TaCrC2 [R-3m] | ML-r2SCAN, quasi-harmonic to first order | mean linear thermal expansion at 300 K by r2SCAN: 5.5 10⁻⁶/K
glassy Ge-Se-Sb (44 at.% Se and 9 at.% Sb, balance Ge) | ML-r2SCAN+rVV10 (remark: a learned potential made the glass) | density: 4.94 g/cm³